Estimates, from a fitted model

For each compound: ML-estimated elastic constant C11 [GPa]; ML-estimated thermal conductivity [W m⁻¹ K⁻¹]; ML-estimated rigidity modulus [GPa]; ML-estimated θ_D [K]
K3BiCl6 | 29 0.59 7.7 172
Sr4Sb6ClF37 | 49 1.2 16 246
Al0.736Si0.064Ni6.32W0.88 | 290 20 90 414
DySc | 80 11 27 224
Sr0.75Pb0.25O1.968 | 150 1.5 41 347
Ag0.98Pd0.02 | 130 390 31 229
ZnF1.98H0.02 | 120 6.3 38 413
Sr2NiSb13 | 76 8 20 196
TiVRu (Im-3m) | 330 30 80 428
AgC3 (Fm-3m) | 130 19 37 347
MgSn2 | 67 30 16 203
HoVO3.97Te0.03 | 250 7.2 53 418
NaV2BrO8 | 80 1.5 20 332
ScMn | 120 24 42 377
Nb3.3Ge0.7 (Pm-3n) | 270 12 75 331
Co0.95S0.9O0.1 | 170 5.9 52 388
NiClBr | 72 2.9 12 186
SrCe2O4 | 170 2.1 52 364
Se0.08S0.92 | 16 1.6 6.4 181
OsCoGe | 350 6.2 90 343
La6Re3NiO16 | 230 2.3 60 366
Fe0.4Mn0.6 | 170 13 76 436
HoGa2B2C | 280 20 76 430
BrCl8In | 15 0.9 4.6 138